At the ML-r2SCAN level, Ta2Rh3Al (P-3m1, trigonal) shows a plasma frequency of 3.31 eV. At the ML-r2SCAN+rVV10 level, SrF2·2H2O (C2/c) shows a hole mass of 6.7 m_e. At the ML-r2SCAN+rVV10 with HSE06 band edges level, LaTe(100)/tetragonal GeO2(100) (remark: this method failed a lab check) shows an electron barrier of -0.19 eV. According to ML-HSE06+SOC, the In0.625Ga0.375As0.0625P0.9375/Al0.875Ga0.125As heterojunction, pseudomorphic on GaAs(001) (remark: this method failed a lab check) has a hole barrier from the first layer into the second of 0.11 eV. According to ML-HSE06, (NH4)4As2O7 (C2/c, monoclinic) has an estimated band gap of 5.81 eV. According to ML-PBEsol, Re2Al (001) (I4/mmm, tetragonal) has a surface energy of 3.08 J/m². According to ML-r2SCAN+D3, amorphous Sb22Te10S68 (remark: a learned potential made the glass) has a formation energy of -0.06 eV/atom. According to ML-r2SCAN+rVV10, amorphous P35As17Se48 (remark: a learned potential made the glass) has a density of 3.85 g/cm³. At the ML-r2SCAN+rVV10 level, Zn4GeTe5 (P3m1, trigonal) (temperature: 300) shows a mean lattice thermal conductivity with one isotope of each element at 300 K by the Boltzmann equation in r2SCAN of 4.4 W/(m K). At the ML-r2SCAN+rVV10 with HSE06 band edges level, a Zn_Cd center in ordered CdTe0.25Se0.75 (R3m, rhombohedral) (in the growth that favours it most) (remark: further charges may be stable) shows a formation energy with Fermi level in mid gap of 0.02 eV. At the ML-r2SCAN level, a VPt3/AlGaN2(000-1) Schottky junction shows an interface energy of 1.58 J/m². At the ML-HSE06 level, Ti2N2O (P-3m1, trigonal) shows an estimated band gap of 1.23 eV.